Estimates, from a fitted model

Columns: ML-estimated band gap [electron-volts]; ML-estimated Debye temperature [K]
CaSnAs₂ is 0.82 225
CaP1.6As0.4 (P4/nmm) is 1.27 372
MnC₂(SeN)₂ is 3.85 198
Dy₄Ga₀.₅Al₀.₅SbS₉ is 2.15 278
In₁.₈₈Ga₀.₁₂O₃ is 3.41 426
K₂Ga₁₅S₁₉ is 2.87 260
Ca₂Ir₂Se₃O₂ is 0.72 211
Cu2HgPSe2S2 is 1.73 231
SrZnSiSe₄ is 3.21 234
Rb2Gd0.97Sm0.03Ag3Se4 is 1.70 173
Rb2W2O7 is 3.59 275
Ba₃SSe₂ is 3.41 216
LiAl₂CuSe₄ is 3.08 286
BiO₀.₂Te₀.₈I is 0.54 121
Zn₀.₁Cu₁.₉PbO₂ is 1.87 211
Li2ZnSnSe0.24S3.76 is 2.76 309
Ti₂H₅I₃N₂F₉ is 2.11 191
Ba₀.₉₇Sr₀.₀₃HgS₂ (Pmc2₁) is 1.92 194
P0.6B6As0.4 is 3.31 1092
CeCu₂GeS₄ is 1.93 298
RbNb(NiSe₂)₂ is 0.99 178
Zn₀.₉₂Co₀.₀₈O is 3.27 421
Hg4GeSe6 is 0.95 152
Ga₁.₆Cu₀.₄S₂.₈ is 2.48 324